Machine-learning estimates:

Q: What does ML-PBEsol give for Rb$_{2}$Ir$_{2}$Ni$_{2}$GeSbSe$_{2}$ in No. 5?
A: The estimated band gap is 0.00 eV.

Task: estimate the ML-r2SCAN result for magnesium tin oxide (MgSn$_{2}$O$_{5}$) in No. 55.
Answer: estimated band gap 2.39 eV

Q: What does ML-r2SCAN give for CaGa2Al4 in Cmmm?
A: The estimated band gap is 0.00 eV.

Task: estimate the ML-r2SCAN result for copper beryllium silicide (CuBeSi) in No. 194.
Answer: estimated band gap 0.00 eV

Q: What does ML-r2SCAN+U give for ScSnO(InO$_{3}$) in No. 62?
A: The estimated band gap is 1.96 eV.

Task: estimate the ML-r2SCAN result for IrSi$_{5}$As$_{4}$ in No. 139.
Answer: estimated band gap 0.00 eV

Q: What does ML-r2SCAN+rVV10 give for Sb2AsS2N in C2?
A: The estimated band gap is 1.13 eV.

Task: estimate the ML-r2SCAN result for zirconium tin silicide (ZrSnSi) in No. 129.
Answer: estimated band gap 0.00 eV

Task: estimate the ML-r2SCAN result for Sr$_{2}$RhPtAl$_{4}$ intermetallic in No. 38.
Answer: estimated band gap 0.00 eV

Task: estimate the ML-r2SCAN result for Ba10Tb12Y8O41 in P21/m (remark: 4f levels left out).
Answer: estimated band gap 3.46 eV

Task: estimate the ML-r2SCAN result for strontium manganese germanide (SrMn$_{3}$Ge$_{2}$) in No. 194.
Answer: estimated band gap 0.00 eV

Task: estimate the ML-OFR2 result for iridium gold platinum silicide (IrAu$_{3}$Pt$_{4}$Si$_{4}$) in No. 81.
Answer: estimated band gap 0.00 eV

Task: estimate the ML-r2SCAN result for lithium holmium telluride (LiHoTe$_{2}$) in No. 164 (remark: 4f levels left out).
Answer: estimated band gap 1.25 eV

Q: What does ML-r2SCAN+rVV10 give for palladium barium zirconium germanide (Pd$_{3}$Ba$_{4}$ZrGe$_{4}$) in No. 111?
A: The estimated band gap is 0.00 eV.

Task: estimate the ML-r2SCAN result for Y$_{9}$Nb$_{3}$Si$_{10}$Sn$_{3}$B$_{9}$ in No. 187.
Answer: estimated band gap 0.00 eV

Task: estimate the ML-r2SCAN result for ScHfTi$_{2}$CoPd$_{11}$ in No. 38.
Answer: estimated band gap 0.00 eV